# ML estimates for possibly hypothetical materials

With ML-r²SCANh, we obtain for Sn2CoSiO5 (C2/m, #12) a magnetic moment of 0.000 μB per atom.

With ML-r2SCAN meta-GGA, we obtain for Sr2PtSe4 (P21/m, #11) a magnetic moment of 0.000 μB per atom.